Estimates, from a fitted model

Table. ML-estimated band gap [eV].
CsPb0.07Sn0.93I3 | 1.3
Si(SeO3)2 | 5.8
Na3TeSe3P [I-43m] | 2.1
Sb2Se0.65S2.35 [Pnma] | 1.5
AgLaSi0.25Ge0.75S4 | 2.9
NaSc0.3In0.7O2 | 4.2
Cd0.06Ga0.96Te0.04P0.94 | 2.2
Ba0.96La0.04TiO3 | 3.3
RbInS3O8 | 4.6
La4Fe(AsS5)2 | 1.3
Ti0.03Tl4Sn0.97Se3 [P4/ncc] | 0.46
Ag0.96Cu0.04GaSe2 | 1.8
Rb4Zr3S15 | 2.5
Ag2Ga2GeO6 | 3.0
Ga0.96Hg0.1Sb0.9Te0.04 | 0.61
Be0.5Zn0.5Se | 3.7